# Properties predicted by machine learning for known or invented materials (not first-principles results)

We ran ML-r2SCAN+rVV10 shifted to the HSE06 gap on Cs₈HBr₄I₃ [P3̄, no. 147] and found that its photovoltaic efficiency limit of a 0.5 μm film from direct optical transitions is 0.0 %.

When Ba₂SiSe₄ [Ama2, no. 40] is calculated with ML-r2SCAN+rVV10 shifted to the HSE06 gap, the photovoltaic efficiency limit of a 0.5 μm film from direct optical transitions is 0.9 %.

We ran ML-r2SCAN+U shifted to the HSE06 gap on Ba6Sc3Fe2CoO15 [R-3m] and found that its photovoltaic efficiency limit of a 0.5 μm film from direct optical transitions is 0.9 %.

When SrZnCo(PO₄)₂ [P1̄, no. 2] is calculated with ML-r2SCAN shifted to the HSE06 gap, the photovoltaic efficiency limit of a 0.5 μm film from direct optical transitions is 0.0 %.

We ran ML-r2SCAN+U shifted to the HSE06 gap on Ba2MnWO6 [Fm-3m] and found that its photovoltaic efficiency limit of a 0.5 μm film from direct optical transitions is 0.8 %.

We ran ML-r2SCAN shifted to the HSE06 gap on KTlReF₆ [P3̄1c, no. 163] and found that its photovoltaic efficiency limit of a 0.5 μm film from direct optical transitions is 0.1 %.

We ran ML-r2SCAN+rVV10 shifted to the HSE06 gap on Si₆H₁₈F₄GeP₂ [P2₁/c, no. 14] and found that its photovoltaic efficiency limit of a 0.5 μm film from direct optical transitions is 0.0 %.

When Rb₂ZrBr₂F₄ [C2/m, no. 12] is calculated with ML-r2SCAN+rVV10 shifted to the HSE06 gap, the photovoltaic efficiency limit of a 0.5 μm film from direct optical transitions is 0.0 %.

We ran ML-r2SCAN shifted to the HSE06 gap on CsLiNd₂O₄ [Cmcm, no. 63] and found that its photovoltaic efficiency limit of a 0.5 μm film from direct optical transitions is 0.0 %.

We ran ML-r2SCAN+rVV10 shifted to the HSE06 gap on Mn₁₄H₁₈Cl₄ [P2₁/c, no. 14] and found that its photovoltaic efficiency limit of a 0.5 μm film from direct optical transitions is 8.4 %.

When Cs₃ClF₆ [Immm, no. 71] is calculated with ML-r2SCAN shifted to the HSE06 gap, the photovoltaic efficiency limit of a 0.5 μm film from direct optical transitions is 0.0 %.

When Li₂BInS₄ [I4̄, no. 82] is calculated with ML-r2SCAN shifted to the HSE06 gap, the photovoltaic efficiency limit of a 0.5 μm film from direct optical transitions is 0.1 %.